A fitted model's guesses for real and hypothetical materials (not first-principles results):

We ran ML-r²SCAN+U on V$_3$RuO$_9$ in Cc and found that its mean electron effective mass is 2.53 m_e.
We ran ML-r²SCAN+rVV10 with HSE06 band edges on Zr-terminated CaZrO$_3$(010) with a La(001) overlayer and found that its electron barrier is 0.85 eV.
We ran ML-r²SCAN+U on MoS$_3$O$_9$ in Cc and found that its formation energy is -1.42 eV/atom.
When CdCu$_2$P$_8$ in P1 is calculated with ML-r²SCAN and r²SCAN+rVV10, the static dielectric constant is 14.0.
We ran ML-r²SCAN+rVV10 on amorphous C88H12 at 3.189 g/cm³ (remark: a learned potential made the glass) and found that its formation energy is 0.53 eV/atom.
We ran ML-r²SCAN+rVV10 on a film of Fm-3m Pb(111) on P4/mmm NbIr(101) (remark: this method failed a lab check) and found that its work of separation is 2.16 J/m².
When the (110) Ta$_2$Sr$_3$O$_8$ surface in C2/c is calculated with ML-r²SCAN, the ionization energy is 4.67 eV.
We ran ML-r²SCAN with HSE06 band edges on Br on S's site in PtS in P42/m (remark: further charges may be stable) and found that its transition level above valence band (+1/0) is 1.23 eV.
We ran an ML model of a dielectric-dependent hybrid with spin–orbit coupling on a BiAlO$_3$/SrZr$_x$Ti$_{1-x}$O$_3$ (x = 0.25) heterostructure (substrate: CaHfO$_3$(001)) (remark: this method failed a lab check) and found that its electron barrier from the first layer into the second is 0.35 eV.
When Re(0001) on GaN(10−10) (wurtzite structure) is calculated with ML-r²SCAN+rVV10 (remark: this method failed a lab check), the work of separation is 2.47 J/m².
When the (10-10) MoSi$_2$O$_7$ surface in P6$_3$/mmc is calculated with ML-r²SCAN, the ionization energy is 8.23 eV.
When a-Sc$_{0.7}$Hf$_{0.3}$O$_{1.41}$N$_{0.16}$ on top of 4H-SiC is calculated with ML-r²SCAN with hybrid band edges (remark: a learned potential made the glass; this method failed a lab check), the electron barrier is 0.47 eV.
When the α-In$_2$Se$_3$ monolayer (octahedral In down)/Ti(0001) interface is calculated with ML-r²SCAN+rVV10 with HSE06 band edges (remark: this method failed a lab check), the electron barrier is 0.45 eV.
We ran ML-r²SCAN on Pt3Pd on amorphous HfO2 (remark: a learned potential made the glass) and found that its unrelaxed work of separation is 1.47 J/m².
We ran ML-r²SCAN+rVV10 on the (010) surface of CuCdSe2 in Cm and found that its surface energy is 0.50 J/m2.
We ran ML-r²SCAN+rVV10 on the (110) TaBiF$_8$ surface in C2/c and found that its ionization energy is 9.61 eV.
When Zr solute in Mo at 550 K is calculated with ML-r²SCAN, the free energy of segregation to grain boundaries is -0.63 eV.
When Ga$_4$Zn$_5$Sc$_2$O$_8$ in Pmm2 is calculated with ML-r²SCAN+U, the formation energy is -1.91 eV/atom.
When the phosphorene monolayer/Nb$_2$CS$_2$ interface is calculated with ML-r²SCAN+rVV10, the unrelaxed work of separation is 0.33 J/m².
We ran ML-r²SCAN+rVV10 on RbTe2 in I4/mmm and found that its formation energy is -0.65 eV/atom.
We ran ML-r²SCAN+U+rVV10 on MnCaCl6 in C2 and found that its formation energy is -1.62 eV/atom.
When the (100) PtRuCs$_4$F$_{12}$ surface in C2 is calculated with ML-r²SCAN, the surface energy is 0.17 J/m2.
We ran ML-r²SCAN+U and HSE06 on Cs2Li4CCl8 in I4/mmm and found that its electronic permittivity is 2.60.
We ran ML-HSE06 on RhSb$_4$O$_8$F in P4mm and found that its predicted band gap is 1.29 eV.
We ran ML-r²SCAN on Zn$_2$BO$_4$H in P1 and found that its bulk modulus is 61 GPa.
When the (120) C$_2$BP surface in Pna2$_1$ is calculated with ML-r²SCAN, the ionization energy is 5.42 eV.
We ran ML-r²SCAN+rVV10 on HoV4Se8 in P63/mmc (remark: 4f levels left out) and found that its predicted band gap is 0.00 eV.
When Rh$_{23}$OsCrNb$_8$Mn in P4mm is calculated with ML-r²SCAN, the formation energy is -0.45 eV/atom.
We ran ML-r²SCAN on the (11-1) Sn$_2$Hf$_5$ surface in C2/c and found that its work function is 3.89 eV.
When La2B8Te15 in P2/c is calculated with ML-r²SCAN, the hole mass is 0.90 m_e.
When NaLuZrGe2O8 in C2/m is calculated with ML-r²SCAN, the static dielectric constant is 12.2.
We ran ML-r²SCAN on the ScB$_2$–AlN(0001) interface and found that its interface energy is 1.51 J/m².